Estimated by a model fitted to DFT

4H-SiC, Si$_{\mathrm{C}}$-Fe$_{\mathrm{i}}$ associate | estimated HSE06 (remark: shallow levels aren't counted) | charge-state transition level (0/+) referenced to the VBM 2.32 eV
WSe$_{2}$ (No. 194), diffusion of interstitial Re, bulk 2H, doubly positive | ML-predicted r2SCAN | migration barrier 1.48 eV
beta-Ga$_{2}$O$_{3}$ (No. 12), Ba$_{\mathrm{Ga}}$-Te$_{\mathrm{O}}$ associate | ML-estimated HSE06 | pairing energy for Ba$_{\mathrm{Ga}}^{-}$ + Te$_{\mathrm{O}}^{0}$ ⇌ (Ba$_{\mathrm{Ga}}$-Te$_{\mathrm{O}}$)$^{-}$ (> 0 is attractive) 0.37 eV
HfO2 (Pca21), W on Hf's site next to Zr on Hf's site | ML-predicted HSE06 (remark: shallow levels aren't counted) | charge-state transition level (6-/4-) under the CBM 0.22 eV